Estimates, from a fitted model

Columns: ML-estimated band gap E_g [electron volts]; ML-estimated volume per atom [Å³]; ML-estimated Debye temperature Θ_D [kelvin]; ML-estimated melting temperature T_m [kelvins]
Pr2CeMnO6, 1.61 13.78 381 2147
Ni2IrO2, 1.45 10.42 360 1738
RbLiSe, 3.19 26.6 225 1109
La3W4O16F, 4.12 14.01 319 1593
KRhO2, 1.85 12.77 444 1586
SnRe2O6, 0.78 11.22 494 1792
YSbO4, 4.29 12.62 469 2086
trigonal Te0.75S0.25 (P3_121), 0.80 30.4 159 666
tetragonal GaAsS4 (I-4), 2.82 23.4 242 937
tetragonal Cd5Hf4Te13 (I4/mmm), 0.57 30.9 159 1271
LiCa0.75Zn0.25AlF6, 11.08 11.21 482 1058
BaY5AlS10, 2.69 23.2 307 1706
Yb2Na2Ti3O10, 3.45 11.50 528 1996
Ca3Ta2NiO9, 3.78 11.84 493 2304
Ca3Al2As4, 1.59 24.1 317 1655
LiAl0.22In0.78Si2O6, 6.05 10.99 599 1723